# Output of a DFT surrogate for possibly hypothetical materials (not first-principles results)

ML-r2SCAN meta-GGA run on crystalline tungsten carbide on hafnium silicate, with 4.5 O/nm² at the interface (remark: a learned potential made the glass; this method failed a lab check) finished: WF_eff = 5.59 eV
ML-r2SCAN meta-GGA run on crystalline IrMo on zirconia (remark: a learned potential made the glass; this method failed a lab check) finished: WF_eff = 4.37 eV
ML-r2SCAN meta-GGA run on Mn3Zr on amorphous ZrO2 (remark: a learned potential made the glass; this method failed a lab check) finished: WF_eff = 3.83 eV
ML-r2SCAN meta-GGA run on AgTc on amorphous Al2O3 (remark: a learned potential made the glass; this method failed a lab check) finished: WF_eff = 4.04 eV